ML-DFT-r2SCAN gives tetragonal Hf₄ReSi (space group P4/mcc, tetragonal) a plasma frequency of 2.57 eV.
ML-r²SCAN+rVV10 gives monoclinic LuZn₇As₁₆ (space group C2, monoclinic) a shear modulus of 24.2 GPa.